Estimates, from a fitted model

Table. ML-estimated c lattice parameter [ångströms].
hexagonal Zn0.93Ni0.07S (P63mc) = 9.14
rhombohedral Ba2ClNiO2 (R-3m) = 24.91
P-62m Ni1.82Pd0.18P = 3.679
hexagonal Nb0.7V0.3B2 (P6/mmm) = 3.616
rhombohedral EuGa7Li3 (R-3c) = 11.84
hexagonal Co2Ge2LuSi (P6/mmm) = 6.12
rhombohedral KSe2Sm (R-3m) = 24.08
P43212 Li2Mn2O3 = 8.10